| Compound | Symmetry | Theory | Remark | Highest phonon wavenumber at q = 0 (without LO–TO splitting) [cm⁻¹] |
|---|---|---|---|---|
| PbTi3(P2O7)4 | R3 | ML-r2SCAN+U | without LO-TO splitting | 1310 |
| LuZrTaO6 | P312 | ML-PBE0 | without LO-TO splitting | 770 |